Machine-learning estimates, not calculations

With ML-predicted r2SCAN+rVV10, we obtain for cubic Ca(100) on top of orthorhombic Sr2Ta2O7(010) (remark: this method failed a lab check: work of separation) a work of interfacial separation of 1.35 J/m². With ML-predicted r2SCAN+rVV10, we obtain for monoclinic Nb2Se(001) on top of tetragonal PtS(101) (remark: this method failed a lab check: work of separation) a work of interfacial separation of 1.39 J/m².